Machine-learning estimates for known or invented materials (not calculations).

Task: estimate the ML-GW (G₀W₀@r2SCAN) result for ZnCdTeS (R3m).
Answer: estimated electronic band gap 1.7 eV

Task: estimate the ML-DFT-r2SCAN result for the (31-1) Nb2U2N3 surface (C2/m).
Answer: work function φ 2.8 eV

Q: What does ML-r2SCAN+rVV10 with HSE06 band edges give for Au(110)/single-layer Bi2Te3 (remark: this method failed a lab check)?
A: The n-type Schottky barrier is -0.7 eV.

Q: What does an ML model of the study of a defect (r2SCAN, against HSE06's band edges) give for nitrogen replacing silicon (N(Si)) in ZnCdSi2P4 (I-4) (remark: further charges may be stable)?
A: The defect formation energy at mid-gap under the most favorable growth conditions is 3.4 eV.